Surrogate-model predictions

potassium hydride (100) on gallium phosphide (110); estimated r²SCAN+rVV10; work of interfacial separation: 0.5 J/m2
Pd7Se2(10-1) on dirhodium phosphide (100); estimated r²SCAN+rVV10; work of interfacial separation: 3.2 J/m2
Pnma Ca3SiO(001) on R-3 Y6WO12(01-12); estimated r²SCAN+rVV10; work of interfacial separation: 1.8 J/m2
hafnium carbide (100) on Ba2ZrO4(001); estimated r²SCAN+rVV10 (remark: this method failed a lab check: work of separation); work of interfacial separation: 0.6 J/m2
lithium sulfide (111) on hexagonal cadmium sulfide (10-10); estimated r²SCAN+rVV10; work of interfacial separation: 0.7 J/m2
scandium arsenide (100) on LaCu2(0001); estimated r²SCAN+rVV10; work of interfacial separation: 1.6 J/m2
Y4C5(100) on molybdenum digermanide (001); estimated r²SCAN+rVV10; work of interfacial separation: 1.9 J/m2
titanium(10-10) on lanthanum oxyfluoride (001); estimated r²SCAN+rVV10 (remark: this method failed a lab check: work of separation); work of interfacial separation: 1.6 J/m2
cadmium(0001)/iridium oxide (100); estimated r²SCAN+rVV10 (remark: this method has passed no lab check, and failed one on pairs that react); work of separation (WoS): 1.8 J/m2
δ-NbN(100) on nickel(100); estimated r²SCAN+rVV10; work of interfacial separation: 2.9 J/m2
R-3m LiPb(01-12) on Pnma PtGe(101); estimated r²SCAN+rVV10; work of interfacial separation: 1.7 J/m2
Ta5Ge3(110) on cadmium bromide (0001); estimated r²SCAN+rVV10 (remark: this method failed a lab check: work of separation); work of interfacial separation: 0.7 J/m2
erbium arsenide (100) on strontium stannate (101); estimated r²SCAN+rVV10 (remark: this method failed a lab check: work of separation); work of interfacial separation: 2.2 J/m2
rhodium(111)/TaN-terminated ε-TaN-type tantalum nitride (11−21); estimated r²SCAN+rVV10 (remark: this method has passed no lab check, and failed one on pairs that react); work of separation (WoS): 4.1 J/m2
Nb3Te(110) on yttrium diboride (10-11); estimated r²SCAN+rVV10; work of interfacial separation: 3.8 J/m2
nickel monoboride (111) on lithium(100); estimated r²SCAN+rVV10; work of interfacial separation: 2.1 J/m2
pentatitanium trisilicide (0001) on Ag2SiS3(10-1); estimated r²SCAN+rVV10 (remark: this method failed a lab check: work of separation); work of interfacial separation: 1.7 J/m2
zinc selenide (110) on ruthenium diarsenide (010); estimated r²SCAN+rVV10; work of interfacial separation: 1.2 J/m2
dicobalt silicide (100) on ferroelectric orthorhombic zirconia(100); estimated r²SCAN+rVV10 (remark: this method failed a lab check: work of separation); work of interfacial separation: 2.1 J/m2
P4/mmm NbRu(101) on P3121 IrGe4(10-11); estimated r²SCAN+rVV10; work of interfacial separation: 3.4 J/m2
I41md NbP(103) on Fm-3m CoSi2(111); estimated r²SCAN+rVV10; work of interfacial separation: 2.3 J/m2
Pnma YScO3(001) on Pm-3m ScF3(110); estimated r²SCAN+rVV10; work of interfacial separation: 2.4 J/m2
titanium disilicide (010) [Cmcm] on ScPt3(100); estimated r²SCAN+rVV10; work of interfacial separation: 4.3 J/m2
Ti2GaN(0001) on TmTl(100); estimated r²SCAN+rVV10; work of interfacial separation: 3.4 J/m2
cerium(001)/ruthenium dioxide (110); estimated r²SCAN+rVV10 (remark: this method has passed no lab check, and failed one on pairs that react); work of separation (WoS): 5.4 J/m2
strontium(001)/dimolybdenum nitride (100); estimated r²SCAN+rVV10 (remark: this method has passed no lab check, and failed one on pairs that react); work of separation (WoS): 1.5 J/m2
Fm-3m Al(110) on Pnma Ca2Ge(001); estimated r²SCAN+rVV10 (remark: this method failed a lab check: work of separation); work of interfacial separation: 1.5 J/m2
AlGaN2(100) [wurtzite (11-20)] on aluminum antimonide (110); estimated r²SCAN+rVV10; work of interfacial separation: 1 J/m2
lead(111)/cobalt disilicide (111); estimated r²SCAN+rVV10 (remark: this method has passed no lab check, and failed one on pairs that react); work of separation (WoS): 1.7 J/m2
δ-NbN(100) on lanthanum vanadate (001); estimated r²SCAN+rVV10 (remark: this method failed a lab check: work of separation); work of interfacial separation: 1.6 J/m2
Pt3Ge(211) on RbO(011); estimated r²SCAN+rVV10 (remark: this method failed a lab check: work of separation); work of interfacial separation: 0.7 J/m2
yttrium monosilicide (111) on Zr5Al3C(10-10); estimated r²SCAN+rVV10; work of interfacial separation: 2.5 J/m2